Values estimated by a neural network for real and hypothetical materials (not calculations).

| crystal | space group | case | theory | result |
|---|---|---|---|---|
| rhombohedral Li₂Mg₃ | R3̄m | - | ML-r²SCAN | cohesive energy 1.71 eV/atom |
| triclinic Ca₅P₃Pt₂O₁₇ | P1̄ | at T = 300 K | ML-r²SCAN | lattice thermal conductivity in 100 nm grains 1.74 W/(m K) |
| CsSnIBr₂ perovskite | P4/mmm | - | ML-r2SCAN+rVV10 | states at Fermi level with spin-orbit coupling 0.0071 per eV per atom |
| orthorhombic CuCrF₅ | P2₁2₁2₁ | at T = 300 K | ML-r2SCAN+U | median lifetime (heat carriers) 4.4 ps |
| Sr3In2O6 | Pmc21 | - | ML-r²SCAN | largest shear d 8.3 pC/N |
| hexagonal LaMg₂ | P6₃/mmc | - | ML-r²SCAN | reflectance (633 nm) 67.3 % |
| orthorhombic MgGeN₂ | Pnma | - | ML-r²SCAN | elastic constant (C11) 271 GPa |
| tetragonal RaB₂S₄ | I4/m | - | ML-r2SCAN shifted to the HSE06 gap | direct absorption at 589 nm 0.0 per μm |